Formula; Symmetry; Case; Functional; Ionization potential [eV]
CsLiTeO4; F-43m; (110) surface; ML-r²SCAN+rVV10; 6.8
PbSrO2; P2_1/c, No. 14; (100) surface plane; ML-DFT (r2SCAN); 5.1
InKO2; I-42d, No. 122; (101) surface plane; ML-DFT (r2SCAN); 3.9
Sc2Ge2S7; C2/m; (110) surface; ML-r²SCAN+rVV10; 6.6
Sr3TeO4I2; Amm2, No. 38; (100) surface plane; ML-DFT (r2SCAN); 6.1
ZnScBS4; I-4; (100) surface; ML-r²SCAN+rVV10; 6.6
ZrCuNaS3; Cmcm, No. 63; (010) surface plane; ML-DFT (r2SCAN); 3.1
S6NpO12; R-3; (11-20) surface; ML-DFT (r2SCAN); 6.6
BeAgP; P6_3/mmc, No. 194; (0001) surface plane; ML-r²SCAN+rVV10; 4.0
indium selenochloride; P2_1/c, No. 14; (112) surface plane; ML-r²SCAN+rVV10; 6.9
Cu3Al2O6; P-1, No. 2; (-113) surface plane; ML-r²SCAN+U+rVV10; 5.9
KCrGeSe3; P-3; (11-20) surface; ML-r²SCAN+rVV10; 4.6
SrCa3Zr4O12; C2/m; (100) surface; ML-DFT (r2SCAN); 5.0
YDS; P2_1/c, No. 14; (010) surface plane; ML-DFT (r2SCAN); 6.8
CrLiP2S6; C2/c, No. 15; (110) surface plane; ML-DFT (r2SCAN); 6.2
Th2LiB3N6; C2/c, No. 15; (111) surface plane; ML-DFT (r2SCAN); 4.2
BeCd2O3; Cmme, No. 67; (221) surface plane; ML-DFT (r2SCAN); 5.6
tellurium(IV) oxide; Fdd2, No. 43; (010) surface plane; ML-DFT (r2SCAN); 6.9
HfEu2O5; Pnma, No. 62; (210) surface plane; ML-DFT (r2SCAN); 5.5
CdMgCaP2; R3m, No. 160; (0001) surface plane; ML-DFT (r2SCAN); 4.1
calcia; P6_3/mmc, No. 194; (10-10) surface plane; ML-r²SCAN+U; 3.9
Hf2SiN4; P2_1/c, No. 14; (100) surface plane; ML-DFT (r2SCAN); 5.3
AlO2; C2/c, No. 15; (110) surface plane; ML-r²SCAN+rVV10; 7.3
ZnNa2Cs2As2; R-3m, No. 166; (10-11) surface plane; ML-r²SCAN+rVV10; 2.3